Surrogate-model predictions

When the Be_Mo-Ge_Mo pair in bulk 2H-MoS2 is calculated with surrogate HSE06, the binding energy when E_F lies at mid-gap is 0.16 eV.

We ran ML-predicted HSE06 on Cu on Ga's site next to Li on Ga's site in beta-Ga2O3 [C2/m] and found that its binding energy for E_F pinned at the host's own trapped hole's level is 0.7 eV.

We ran ML-HSE06 on a sulfur atom occupying a nitrogen site beside phosphorus at a nitrogen site in β-Si3N4 and found that its binding energy at E_F = mid-gap is 0.1 eV.

When the Cu_In-Ga_In complex in bixbyite In2O3 is calculated with ML-predicted HSE06 (remark: shallow levels aren't counted), the transition level above valence band (-1/-2) is 1.9 eV.

When migration of interstitial In in HfO2 [Pca21] (polar orthorhombic, charge +3) is calculated with ML-predicted HSE06, the long-range migration barrier is 2.13 eV.

We ran surrogate HSE on a complex of vanadium in an interstitial position and a Zr atom occupying a Si lattice site in sinoite (disilicon dinitride oxide) and found that its binding energy (energy released on pairing) for (Zr(Si)–vanadiumᵢ)³⁺ from Zr(Si)⁰ + vanadiumᵢ³⁺ is 0.45 eV.

We ran ML-estimated HSE06 on the 1NN complex of a single O vacancy with the Co interstitial in HfZrO4 [Pc] (an ordered alloy) and found that its binding energy of the pair in charge state -2 is 1.14 eV.

When an extra, interstitial beryllium atom beside bismuth in place of one carbon atom in 4H-SiC is calculated with surrogate HSE06, the complex binding energy with E_F at the conduction band's bottom is 0.67 eV.

We ran surrogate HSE06 on the 1NN complex of interstitial Fe with one Fe atom in an interstitial position in ZnTe [F-43m] and found that its binding energy when E_F lies at the valence band's top is -0.42 eV.

When an interstitial Be atom paired with the Sn-on-Ga substitution at nearest-neighbour distance in hexagonal GaN is calculated with ML-estimated HSE06, the binding energy (positive if they attract) (between neutral defects) is 0.06 eV.

We ran surrogate HSE06 on lanthanum replacing a magnesium atom paired with lithium in place of one magnesium atom in rock-salt MgO and found that its neutral-state association energy is 6.75 eV.

We ran ML-estimated HSE06 on Cl on the O sublattice and one Mg atom in place of a host Ti atom on neighbouring sites in anatase TiO2 and found that its binding energy of the -1 complex is 0.6 eV.

We ran ML-HSE06 on gold at a silicon site beside aluminum substituting for silicon in silicon and found that its pair binding energy (Al_Si(-1) + Au_Si(+1) + h⁺ → Al_Si–Au_Si(+1)) is 1.27 eV.

When a gallium atom occupying a zinc site next to phosphorus in place of one zinc atom in wurtzite ZnO [P63mc] is calculated with ML-predicted HSE06 (remark: shallow levels aren't counted), the transition level above valence band (+4/+2) is 1.33 eV.

When the O-on-Al substitution next to As on the O sublattice in corundum (Al2O3) is calculated with ML-HSE06, the binding energy (positive if they attract) (Fermi level at the valence band's top) is 0.23 eV.

When vacancy-mediated Fe_Zr (V_Zr partner) with charge -3 in ZrO2 (monoclinic) is calculated with ML-r2SCAN, the kinetic barrier to long-range diffusion is 2.74 eV.